Machine-learning estimates for real and hypothetical materials.

ML-r2SCAN with HSE06 band edges gives interstitial Si in SrSi4O9 [P321] (remark: further charges may be stable) a (0/−1) acceptor level above the valence band of 5.1 eV.

ML-r2SCAN predicts that the tetragonal Tb₂Co₂Mg (201) surface [P4̄b2] has a surface energy σ of 1.2 J/m^2.

ML-r2SCAN+rVV10 gives the RbErO₂(101̄1)/WC(101̄1) interface, fit 3 (remark: this method failed a lab check) an ideal work of separation of 1.4 J/m^2.

ML-r2SCAN with hybrid band edges gives amorphous Zr0.7Ga0.3O1.85 on 4H-SiC (remark: a learned potential made the glass; this method failed a lab check) a conduction band step from 4H-SiC to Zr₀.₇Ga₀.₃O₁.₈₅ of 0.4 eV.

ML-DD-RSH-CAM gives the titanium self-interstitial in rhombohedral ZnTiO₃ [R3c] (remark: further charges may be stable) a (+1/0) donor level above the valence band of 4.8 eV.

ML-r2SCAN predicts that melt-quenched amorphous Mg₀.₄₈Hf₀.₄₁Sr₀.₁₁O₁.₂₉N₀.₀₈ (remark: a learned potential made the glass) has a static dielectric constant ε0 of 15.

ML-r2SCAN predicts that a-Co₇₂Ta₂₀Si₈ (at.%) (remark: a learned potential made the glass; the modulus is about 15% above a fully relaxed glass's) has a modulus of elasticity of 175 GPa.

ML-r2SCAN with HSE06 band edges predicts that Au₂Pb on a diamond(110) substrate (remark: this method failed a lab check) has an electron barrier height of 3.8 eV.

ML-r2SCAN predicts that monoclinic Na₂In₂Bi₂Sb₅As [P2₁/m] (temperature: 300) has an isotope-pure κph at T = 300 K, averaged over directions (BTE, r2SCAN) of 0.7 W/m-K.

ML-HSE06 predicts that amorphous Al64As36 oxynitride with 20% N (remark: a learned potential made the glass) has a predicted gap with tail states of 3.9 eV.

ML-r2SCAN+rVV10 predicts that amorphous Ge45Hf45Co10 oxide (remark: a learned potential made the glass) has a dens. of 6.6 g/cm3.

ML-HSE06 gives the (001) surface of Sr3Hf2O5F4 [I4/mmm] (from the bulk band edges) a valence band maximum below the vacuum level of 6.7 eV.

ML-r2SCAN predicts that cubic AlCr₉Si₆WC [F4̄3m] has a predicted band gap of 0.0 eV.

ML-RPBE predicts that the tetragonal Lu₂Cu₂Ge (201) surface [P4/mbm] has a RPBE-calculated carbon adsorption energy ΔE_C* of 2.4 eV.

ML-r2SCAN gives monoclinic Ca₂Sn₂AsP₃ [C2] (at 300 K) an isotope-pure lattice thermal conductivity (LTC) of 1.7 W/m-K.

ML-HSE06 on a learned potential's paths gives Ge migration by the vacancy mechanism in Ge(TaO3)2 [P21/c] (charge: 2, path: the easiest) a migration energy barrier of 1.7 eV.

ML-r2SCAN+rVV10 gives monolayer GaS on Co(0001) an unrelaxed W_sep of 0.9 J/m^2.

ML-r2SCAN gives the interface between largely disordered Ti₃Tl and a-HfO₂, with 2 interfacial O atoms per nm² (remark: a learned potential made the glass) a rigid work of separation of 3.5 J/m^2.

ML-r2SCAN+rVV10 gives monolayer α-In₂Se₃ (tetrahedral In down)/NiTe₂ an unrelaxed W_sep of 0.3 J/m^2.

ML-r2SCAN predicts that orthorhombic NTcO₆ [Immm] (at 300 K) has an isotope-pure lattice thermal conductivity (LTC) of 2.1 W/m-K.

ML-r2SCAN+rVV10 predicts that the monoclinic ThCo₃Si₂ (010) surface [C2/m] has an E_vac − EF of 4.0 eV.

ML-r2SCAN+rVV10 predicts that MgCdS2 [P212121] has a bulk modulus K of 59 GPa.

ML-HSE06 gives lutetium on the hafnium site in monoclinic Lu₂Hf₂O₇ [C2/m] (remark: further charges may be stable) a (0/−1) acceptor level above the valence band of 1.0 eV.

ML-r2SCAN+rVV10 with HSE06 band edges predicts that a film of HfSiO₄(101) on Bi₄Ge₃O₁₂(110) has a valence band step from Bi₄Ge₃O₁₂ to HfSiO₄ of -0.3 eV.

ML-r2SCAN+rVV10 with HSE06 band edges predicts that C2/c Al2Ge2O7(110) on Ia-3 Sc2O3(100), fit 2 has a valence band step from Sc₂O₃ to Al₂Ge₂O₇ of -0.7 eV.

ML-r2SCAN predicts that the orthorhombic Hf₃AgN (010) surface [Cmcm] has a surface energy σ of 1.9 J/m^2.

ML-r2SCAN gives PbMgTeO6 [P321] a bulk modulus K of 141 GPa.

ML-r2SCAN+U predicts that tetragonal Na₂V₃O₈ [P4bm] has an effective mass of electrons of 13 m_e.

ML-r2SCAN with hybrid band edges gives a-Al₀.₉Ta₀.₁O₁.₆ in contact with Si₃Ge (remark: a learned potential made the glass; this method failed a lab check) a conduction band step from Si₃Ge to Al₀.₉Ta₀.₁O₁.₆ of 1.9 eV.

ML-r2SCAN gives monoclinic Hf₆Zr₆NiPdN₈ [P2] a ΔEf of -1.6 eV per atom.

ML-r2SCAN+rVV10 predicts that the Cu(100)/Ag₂SiS₃(001) interface (remark: this method failed a lab check) has an ideal work of separation of 1.3 J/m^2.

ML-r2SCAN with HSE06 band edges gives a gallium atom occupying a germanium lattice site in cubic Ge(SeO₃)₂ [Pa3̄] (remark: further charges may be stable) a (0/−1) acceptor level above the valence band of 1.2 eV.